Surrogate-model predictions

Calculations on a hexagonal LiPd(10-10)/orthorhombic Zr3AlN(001) junction with estimated r2SCAN+rVV10 yield a separation work of 3.38 J/m². Calculations on B-terminated magnesium diboride (0001) (aluminium diboride structure) with a platinum(111) overlayer with estimated r2SCAN+rVV10 (remark: this method has passed no lab check, and failed one on pairs that react) yield an ideal work of separation (W_sep) of 4.28 J/m². With estimated r2SCAN+rVV10, we obtain for a hexagonal AuSn(0001)/cubic niobium-germanium(100) junction a separation work of 3.36 J/m². Calculations on a tetragonal dimolybdenum nitride (001)/tetragonal yttrium disilicide (001) junction with estimated r2SCAN+rVV10 yield a separation work of 3.04 J/m². Calculations on a tetragonal copper dialuminide (101)/orthorhombic ScAlN2(100) [wurtzite (11-20)] junction with estimated r2SCAN+rVV10 (remark: this method failed a lab check: work of separation) yield a separation work of 1.95 J/m². Calculations on a cubic TmAu(100)/orthorhombic calcium sulfate (010) junction with estimated r2SCAN+rVV10 (remark: this method failed a lab check: work of separation) yield a separation work of 0.92 J/m². With estimated r2SCAN+rVV10, we obtain for a rhombohedral KLaTe2(10-14)/cubic silver oxide (100) junction a separation work of 1.66 J/m². Calculations on hafnium monosilicide (210) (FeB structure) with a vanadium(110) overlayer with estimated r2SCAN+rVV10 (remark: this method has passed no lab check, and failed one on pairs that react) yield an ideal work of separation (W_sep) of 4.26 J/m². With estimated r2SCAN+rVV10, we obtain for a cubic VRh3(100)/orthorhombic AlGaN2(100) [wurtzite (11-20)] junction (remark: this method failed a lab check: work of separation) a separation work of 3.96 J/m². With estimated r2SCAN+rVV10, we obtain for a cubic silver(111)/hexagonal carbon(0001) junction a separation work of 0.45 J/m². With estimated r2SCAN+rVV10, we obtain for I4/mmm In(110) on I4/mmm VNi3(001) a separation work of 2.83 J/m². With estimated r2SCAN+rVV10, we obtain for P6/mmm NbB2(11-20) on I4/mmm In(110) a separation work of 2.05 J/m². With estimated r2SCAN+rVV10, we obtain for Pm-3m NdZn(100) on P63/mmc MnAs(10-10) a separation work of 2.43 J/m². With estimated r2SCAN+rVV10, we obtain for I-42m Cu2ZnGeS4(001) on I-4 ZnAl2Te4(100) a separation work of 0.28 J/m². Calculations on a rhombohedral PtCoO2(11-20)/cubic iron(110) junction with estimated r2SCAN+rVV10 yield a separation work of 3.23 J/m². Calculations on a tetragonal copper indium diselenide (101)/cubic potassium auride oxide (110) junction with estimated r2SCAN+rVV10 yield a separation work of 0.45 J/m².